Predictions of a model fitted to DFT for known or invented materials.

ML-r²SCAN+U and PBEsol+U run on TlFeO(CO3) [P6_3, no. 173] finished: ε_∞ = 4.78
ML-DFT (r2SCAN) run on AgAl3P2S2 [P-4m2] finished: ε_∞ (r2SCAN) = 6.23
ML-r²SCAN+rVV10 run on CdUBr6 [C2/m, no. 12] finished: m_e* = 9.7 m₀
ML-r²SCAN+rVV10 run on NaZnPSe4 [I-4, no. 82] finished: m_e* = 1.22 m₀
ML-DFT (r2SCAN) run on HgCdZn2S4 [I-42m, no. 121] finished: G-modulus = 23.6 GPa
ML-r²SCAN+rVV10 run on Ge4Bi2PS [Imma, no. 74] finished: unscreened plasma frequency = 5.37 eV
ML-r²SCAN and r²SCAN+rVV10 run on CuZn2AlTe4 [I-42m, no. 121] finished: low-frequency dielectric constant = 10.2
ML-r²SCAN+rVV10 run on Lu (0001)/SnSe (100) (Pnma) stack (remark: this method failed a lab check) finished: work of separation (WoS) = 2.28 J m-2
ML-DFT (r2SCAN) run on CsRbY4F14 [Fm-3m, no. 225] finished: ε_∞ = 2.30
ML-DFT (r2SCAN) run on Ti8AlCr9Co6 [R3, no. 146] finished: G-modulus = 84 GPa
ML-r²SCAN with hybrid band edges run on Ga2AsSb covered by ZrxHf1−xO2 (x = 0.6) (remark: a learned potential made the glass; this method failed a lab check) finished: conduction band offset (CBO, Zr0.6Hf0.4O2 minus Ga2AsSb) = 2.14 eV
ML-HSE06 + spin-orbit coupling run on InxGa1−xAs (x = 0.4375)/ZnSe, coherently strained to (001)-oriented GaSb (remark: this method failed a lab check) finished: barrier height for electrons going from In0.4375Ga0.5625As to ZnSe = 0.61 eV